ML-r2SCAN gives Au<sub>3</sub>Pd on an a-Al<sub>2</sub>O<sub>3</sub> substrate (remark: a learned potential made the glass) a unrelaxed work of separation of 0.6 J/m².

an ML model of the study of a defect (r²SCAN, against HSE06's band edges) predicts that S in an interstitial position (S<sub>i</sub>) in GaMgON (space group Pca2<sub>1</sub>) (remark: further charges may be stable) has a defect's formation energy in mid-gap, under the growth that favours it of 5.5 eV.

ML-r²SCAN+rVV10 gives RbIBrF (space group R3m) an electron effective mass of 0.8 m_e.

ML-HSE06 gives a (110)-oriented Nb<sub>2</sub>NiO<sub>6</sub> surface (space group P4<sub>2</sub>/mnm) (from the bulk band edges) an ionization potential of 8.4 eV.

an ML model of a learned potential predicts that a-Ga<sub>0.44</sub>Si<sub>0.4</sub>Se<sub>0.16</sub> has a density of 4.2 g/cm³.

ML-r2SCAN gives Sc<sub>2</sub>HfCa<sub>3</sub>H<sub>4</sub>N<sub>4</sub> (space group C2/m) a shear modulus of 76 GPa.

ML-r²SCAN+U and HSE06 predicts that PtCoNd<sub>2</sub>O<sub>6</sub> (space group P2<sub>1</sub>/c) has a static dielectric constant of 16.

ML-r2SCAN predicts that MoNbAlO<sub>7</sub> (space group P4<sub>1</sub>) (at 300 K) has an isotopically pure lattice thermal conductivity of 2.2 W/(m K).

ML-r2SCAN gives a-In<sub>0.49</sub>Ge<sub>0.3</sub>Si<sub>0.21</sub>O<sub>1.75</sub> (remark: a learned potential made the glass) a static dielectric constant of 11.

ML-r²SCAN+rVV10 with HSE06 band edges gives SnSe<sub>2</sub> (0001) on CaCN<sub>2</sub> (01-12) a valence offset (film less substrate) of -0.5 eV.

ML-HSE06 + SOC gives Hg0.25Zn0.75Te/Hg0.4375Mg0.5625Te on CdTe(001) (remark: this method failed a lab check) a hole barrier from the first layer into the second of 0.4 eV.

ML-HSE06 predicts that a (12-1)-oriented Y<sub>2</sub>XeF<sub>10</sub> surface (space group P-1) (from the bulk band edges) has an ionization potential of 9.9 eV.

ML-r²SCAN with HSE06's shift predicts that amorphous La92Sr8 oxynitride with 40% N (remark: a learned potential made the glass; this method failed a lab check) has a predicted Tauc gap of 2.7 eV.

ML-HSE06 gives Al<sub>10</sub>Cu<sub>4</sub>WC<sub>10</sub>N<sub>10</sub>I<sub>5</sub> (space group Pm) a predicted band gap of 0.2 eV.

ML-r²SCAN with HSE06's shift gives a-Zr<sub>0.57</sub>B<sub>0.23</sub>Ta<sub>0.2</sub>O<sub>1.98</sub> (remark: a learned potential made the glass; this method failed a lab check) a predicted Tauc gap of 5.0 eV.

ML-r2SCAN predicts that an amorphous SiO<sub>2</sub>/HfO<sub>2</sub> stack with an oxide layer whose cations are 50% lithium and 50% calcium (remark: a learned potential made the glass; this method failed a lab check; the HfO2 is largely crystalline) has a threshold shift of -0.87 V.